ML estimates for materials that may not exist (not simulated directly):

crystal	theory	remark	result
Si0.8Tm0.2O1.9/GaN	ML-r2SCAN with hybrid band edges	a learned potential made the glass; this method failed a lab check; 4f levels left out	conduction band discontinuity (Si0.8Tm0.2O1.9 relative to GaN) 3.56 eV
B0.7Al0.3O1.5/MoS2 monolayer	ML-r2SCAN with hybrid band edges	a learned potential made the glass; this method failed a lab check	conduction band discontinuity (B0.7Al0.3O1.5 relative to MoS2) 3.16 eV
Sc0.9Nb0.1O1.6/GaN	ML-r2SCAN with hybrid band edges	a learned potential made the glass; this method failed a lab check	conduction band discontinuity (Sc0.9Nb0.1O1.6 relative to GaN) 1.50 eV
amorphous La0.9P0.1O1.6 on GaN	ML-r2SCAN with hybrid band edges	a learned potential made the glass; this method failed a lab check	conduction band discontinuity (La0.9P0.1O1.6 relative to GaN) 2.06 eV